Estimates for ideal, clean interfaces

According to surrogate r²SCAN+rVV10, cubic AgI (100) with a hexagonal MoP (10-10) overlayer (remark: this method failed a lab check: work of separation) has a work of separation W_sep of 0.61 J/m². At the surrogate r²SCAN+rVV10 level, P4/nmm ZrS(001) on I4/mmm TiGa3(112) shows a work of separation W_sep of 1.61 J/m². According to surrogate r²SCAN+rVV10, cubic Cs (100) with a cubic V (110) overlayer has a work of separation W_sep of 0.7 J/m². At the surrogate r²SCAN+rVV10 level, cubic Mg2Ge (110) with a tetragonal CuInS2 (110) overlayer shows a work of separation W_sep of 1.03 J/m².